Machine-learning estimates, not calculations

InGaZnO4 [P2/m], W_Ga-H_i complex, an ordered alloy
functional: ML-estimated HSE06
remark: shallow levels aren't counted
distance of the +3/+2 level below the conduction band: 0.73 eV

HfZrO4 [Pc], B_Zr-W_Hf pair, an ordered alloy
functional: ML-HSE06
remark: shallow levels aren't counted
transition level below conduction band (-1/-2): 0.73 eV